RuAl(110)/Sr-terminated SrSnO3(010) was studied in ML-r2SCAN+rVV10 with HSE06 band edges, where its n-SBH equals 0.20 eV.
Within ML-r2SCAN+rVV10 with HSE06 band edges, Mg(0001)/rutile-structured TiO2(101) is found to have an n-SBH of 0.29 eV.